These calculated values have been blurred a little, so none is exact.

With the approximate PBE0 functional, the ε(-2/-3) − E$_{v}$ for Zn on Al's site next to a vacancy of Al in alpha-Al2O3 (R-3c) (remark: Zn_Al–v_Al can rearrange into a lower defect) works out to 2.56 eV.
For a system consisting of an orthorhombic TaVO$_{5}$(101)/hexagonal WSe$_{2}$(0001) junction, the approximate r²SCAN+rVV10 with HSE06 band edges E$_{c}$(TaVO$_{5}$) - E$_{c}$(WSe$_{2}$) is -1.49 eV.
Note on the vacancy–Be complex (VGa–BeGa) in β-Ga$_{2}$O$_{3}$ (remark: Be_Ga–v_Ga can rearrange into a lower defect): ε(-2/-3) − E$_{v}$ with approximate HSE06 hybrid DFT is 2.56 eV.
Using approximate HSE06 + SOC, we find that the E$_{v}$(Si$_{0.75}$Ge$_{0.25}$) - E$_{v}$(Si$_{0.9375}$Ge$_{0.0625}$) for the interface of Ge$_{0.25}$Si$_{0.75}$ with Ge$_{0.0625}$Si$_{0.9375}$, pseudomorphic on Si$_{0.75}$Ge$_{0.25}$(001) is about 0.1 eV.
What does approximate r2SCAN meta-GGA give for the pair binding energy for As$_{\mathrm{Ga}}^{+1}$ + Ga$_{\mathrm{As}}^{-1}$ → (As$_{\mathrm{Ga}}$–Ga$_{\mathrm{As}}$)$^{0}$ (energy released on pairing) of the Ga–As complex (GaAs–AsGa) in GaAs? about 1.6 eV.
Using approximate HSE06 + SOC, we find that the E$_{v}$(Si$_{0.5625}$Ge$_{0.4375}$) - E$_{v}$(Si$_{0.21875}$Ge$_{0.6875}$Sn$_{0.09375}$) for the interface of Ge$_{0.4375}$Si$_{0.5625}$ with Si$_{0.21875}$Ge$_{0.6875}$Sn$_{0.09375}$, pseudomorphic on Ge(001) is -0.3 eV.
With exchange and correlation described by approximate r²SCAN (VASP, relaxed, spin orbit: False), the n-SBH change for sample 1 of the contact of amorphous Hf$_{0.50}$Si$_{0.50}$ on silicon with Si replaced by B at plane 3, site 1 (4 Si neighbours) is about 0.40 eV.
For the work per unit area to separate the interface into two free surfaces for tetragonal NbAs(001) deposited on L21 Co$_{2}$FeAl(111), the approximate r²SCAN+rVV10 value is about 4.8 J m-2.
We consider a silicon–carbon divacancy (VSi–VC) in 4H-SiC (P6$_{3}$mc, #186), for which the approximate r2SCAN meta-GGA ε(-1/-2) − E$_{v}$ is about 1.9 eV.
